Learned estimates of DFT results for materials that may not exist (not first-principles results)

Calculations on MoAlBa2O6 (C2/m) with ML-r2SCAN+U yield a single-crystal elastic constant C12 of 89 GPa.

Calculations on GaCaNaF6 (P-31c) (evaluated at temperature T = 300 K) with ML-r2SCAN yield a phonon frequency at which cumulative κ_lat reaches 50% of the total of 51.2 cm-1.

With ML-r2SCAN, we obtain for RhIr7Mn14Ti2 (Cm) an unscreened Drude plasma energy of 2.27 eV.

With ML-r2SCAN+rVV10, we obtain for zinc-blende AgI(110) deposited on orthorhombic BaMgF4(010) an interface dipole Δ of 0.23 eV.

Calculations on GaIn5Mn3Mg2As8 (P-42m) with ML-r2SCAN+rVV10 yield a solar absorptance at zero transmittance of 63.1 %.

With ML-r2SCAN, we obtain for In2Cu2LaCa2Si4 (Immm) an interband part of Im ε(ω) at a photon energy of 5 eV of 7.48.

Calculations on C4H4ICsF2O3 (P21/c) with ML-r2SCAN+SOC yield a valence-band spin-splitting strength αv of 0.0000 eV Å.

With ML-r2SCAN and HSE06, we obtain for Fe2CS4 (Pnma) an integrated IR intensity (strongest peak) of 983 km/mol.

Calculations on Y2Ba2Si2O (I4/mmm) with ML-r2SCAN yield an interband part of Im ε(ω) at a photon energy of 0.75 eV of 14.2.

Calculations on Bi5HgSr8Ba2Br7 (R3) with ML-r2SCAN+rVV10 shifted to the HSE06 gap yield an ideal solar cell efficiency for a 0.5 μm thick absorber with direct absorption only of 28.7 %.

Calculations on CoFeKCsBr6 (C2/c) with ML-r2SCAN+rVV10 yield a vibrational free energy at 100 K of 9.1 meV atom⁻¹.

With ML-r2SCAN+rVV10 shifted to the HSE06 gap, we obtain for Cs3AuO2 (R-3c) an energy at which direct absorption first reaches 10 per micrometre of 3.99 eV.

Calculations on Mo3MnS8 (P63mc) with ML-r2SCAN yield a vF,rms of 1.55 ×10⁵ m/s.

Calculations on CoFe8Zn3F24 (C2) with ML-r2SCAN+U yield a maximum phonon frequency of 541 cm-1.

With ML-r2SCAN+rVV10, we obtain for Sr3Pt4Sb4 (Fm-3m) an interband part of Im ε(ω) at a photon energy of 1.5 eV of 14.4.

With ML-r2SCAN shifted to the HSE06 gap, we obtain for Nb2CaK2O7 (I4/mmm) a real part of the refractive index at 589 nm with the electric field perpendicular to c of 2.05.

Calculations on SnCu2In2Ho6S14 (P1) with ML-r2SCAN yield a zero-point energy of 32.7 meV atom⁻¹.

Calculations on Y2Rb3Cl9 (R-3c) with ML-r2SCAN+rVV10 and r2SCAN yield a total IR intensity of 1981 km/mol.

With ML-r2SCAN, we obtain for ZrRhPdCu (Pmmm) an imaginary dielectric function ε2(633 nm) of 42.1.

Calculations on Sr3CaAl6In2Si12O40 (P-1) with ML-r2SCAN yield a vibrational free energy at 600 K of 3 meV atom⁻¹.

Calculations on the CuZn(110)/tugarinovite-type WO2(111) interface with ML-r2SCAN+rVV10 yield an interfacial separation of 1.90 Å.

With ML-r2SCAN, we obtain for BaSr2Ca12Zn (Cmmm) a Poisson ratio (ν) of 0.294.

With ML-r2SCAN, we obtain for Al5CuRu4 (P4/mmm) a cell volume per atom of 13.2 Å3/atom.

With ML-HSE06+SOC, we obtain for InxGa1−xP (x = 0.625)/Si1−xGex (x = 0.9375) on a (001) In0.375Ga0.625P substrate a predicted band gap of Si0.0625Ge0.9375 of 0.77 eV.